Estimates, from a fitted model

Columns: ML-estimated thermal conductivity [W/(m K)]; ML-estimated Debye θ [K]; ML-estimated bulk modulus [GPa]; ML-estimated shear modulus [GPa]; ML-estimated enthalpy of formation [eV atom⁻¹]
Sm5I11 | 0.72, 130, 20.1, 10, -1.66
As6Fe2O27Zn9 | 3.0, 390, 99, 34, -1.67
ScSiTe3 | 1.8, 190, 30.1, 17, -0.80
KCrTe2 | 1.9, 210, 35.9, 21, -0.74
P-43m Cu3NbS1.8Se2.2 | 2.9, 260, 42.3, 26, -0.64
CsCd3 | 11, 130, 19.4, 10, -0.13
GeNa4Se4 | 1.0, 200, 22.6, 10, -1.06
CeOS2Sb | 0.9, 260, 68, 30, -1.90
Mg6Si2Ge | 4.0, 530, 54, 47, -0.28
Sn0.5Ca0.5S | 1.6, 280, 48.7, 28, -1.45
Pnma CeCsGeSe4 | 0.74, 160, 21.5, 11, -1.39
Bi6SeO12 | 1.1, 220, 69, 25, -1.15
Ca11Fe14O32 | 6.3, 500, 138, 58, -2.40
As3Pt5Sr | 10, 210, 139, 42, -0.59
CsO2Yb | 2.5, 270, 78, 38, -2.93
R-3m Cr3Pb2Se2 | 2.1, 180, 55, 23, -0.34
Li2.85K0.15Sb | 2.9, 340, 25.4, 23, -0.69
CdCl | 1.3, 160, 23.1, 10, -0.98
Y8Sb | 2.3, 240, 45.6, 28, -0.41
Pnma Cs4GeSe4 | 0.50, 120, 14.7, 6.5, -1.22
PtSbZr | 5.0, 240, 140, 44, -0.96
Mn2Se4Zr | 1.5, 230, 49.0, 24, -1.11
K2MgBr4 | 1.0, 180, 18.3, 9, -1.98
CoInYb | 7.4, 220, 73, 34, -0.34
AgKS | 1.1, 220, 32.6, 16, -0.79
Gd3VO7 | 1.3, 400, 131, 65, -3.46
Sc0.27Fe1.73Si2S7 | 2.6, 320, 40.5, 22, -0.79
Dy2O21Si6Tb2Yb2 | 3.8, 480, 148, 66, -3.54
SbV2Y8 | 1.4, 250, 54, 31, -0.27
As1.5CsGa0.5Pd2 | 10, 170, 37.7, 19, -0.58
Rb2CdCl1.6Br2.4 | 0.76, 150, 18.0, 8, -1.79
ErF6Tl3 | 0.77, 160, 31.7, 12, -2.74